CaPb2Se3 in Immm was studied in ML-hybrid DFT (HSE06), where its predicted band gap equals 1.68 eV.
Within ML-r²SCAN+rVV10 with HSE06 band edges, the GaP(110)/Ba$_{3}$SiO$_{5}$(001) interface is found to have a valence offset (film less substrate) of 0.45 eV.
Within ML-DFT (r2SCAN), monoclinic yttrium nickel aluminum silicide (YNi$_{2}$Al$_{2}$Si) in Cm is found to have a formation energy of -0.69 eV per atom.
a film of crystalline Mo$_{3}$Cu on amorphous HfSiO$_{4}$, with 4.5 O/nm² at the interface was studied in ML-DFT (r2SCAN) (remark: a learned potential made the glass; this method failed a lab check), where its effective work function equals 4.67 eV.
trigonal Sr$_{2}$AgCdSnSb(01-12) surface in P3m1 was studied in ML-DFT (r2SCAN), where its surface energy equals 0.67 J/m².
Within ML-r²SCAN+U, monoclinic BaV$_{2}$O$_{5}$(OH) in Pm is found to have a hole mass of 8.0 m_e.
Within ML-PBEsol + SOC, SrPt2Cr2 in R-3m is found to have a resistivity at 300 K of 65 μΩ cm.
The (115) face of orthorhombic barium strontium dysprosium oxide (BaSrDy$_{4}$O$_{8}$) in Amm2 was studied in an ML model of the study of adsorption in HSE06 (starting from r²SCAN+rVV10's structures), where its adsorption energy of O by HSE06 equals 1.91 eV.